| compound | functional | remark | valence offset (film less substrate) [eV] |
|---|---|---|---|
| PbTi3O7(100) (P21/m) grown on LuPO4(110) (I41/amd) | ML-r2SCAN+rVV10 with HSE06 band edges | - | 2.1 |
| R-3m CuCrO2(01-12) on Amm2 BaTiO3(010) | ML-r2SCAN+rVV10 with HSE06 band edges | - | 2.1 |
| ZnCl2(100) (Pna21) grown on N(111) (Fd-3m), fit 2 | ML-r2SCAN+rVV10 with HSE06 band edges | - | 0.4 |
| YAlO3(110) (Pnma) grown on LaAlO3(100) (Pm-3m), fit 2 | ML-r2SCAN+rVV10 with HSE06 band edges | - | -0.5 |
| Fm-3m LiBr(100) on R-3c InF3(01-12) | ML-r2SCAN+rVV10 with HSE06 band edges | - | 3.9 |
| R-3m CuInO2(11-20) on R-3 BaSnF6(01-12), fit 4 | ML-r2SCAN+rVV10 with HSE06 band edges | - | 5.6 |
| I-42d MgSiAs2(110) on R-3m RbSmO2(10-14) | ML-r2SCAN+rVV10 with HSE06 band edges | 4f levels left out | 1.5 |
| Imma SiB3(010) on C2/m Ga4GeO8(001) | ML-r2SCAN+rVV10 with HSE06 band edges | - | 2.6 |
| BaMg2P2(10-11) (P-3m1) grown on CaSb2O6(10-12) (P-31m) | ML-r2SCAN+rVV10 with HSE06 band edges | - | 3.6 |
| LaAlO3(110) (Pm-3m) grown on AgInS2(110) (I-42d) | ML-r2SCAN+rVV10 with HSE06 band edges | - | -1.8 |
| F-43m GaN(110) on Fm-3m PbS(100) | ML-r2SCAN+rVV10 with HSE06 band edges | - | -1.4 |
| R-3m MgAl2Se4(0001) on Fd-3m Si(110) | ML-r2SCAN+rVV10 with HSE06 band edges | - | -0.2 |
| AlP(110) (F-43m) grown on BeSe(110) (F-43m) | ML-r2SCAN+rVV10 with HSE06 band edges | - | 0.1 |
| CdSe(110) (F-43m) grown on BeF2(10-10) (P3121) | ML-r2SCAN+rVV10 with HSE06 band edges | - | 5.4 |
| Pd3P2S8(0001) (P-3m1) grown on Ga2O3(100) (C2/m) | ML-r2SCAN+rVV10 with HSE06 band edges | - | 0.7 |
| TiO2(110) (P42/mnm) grown on GeSe(100) (Pnma) | ML-r2SCAN+rVV10 with HSE06 band edges | - | -2.8 |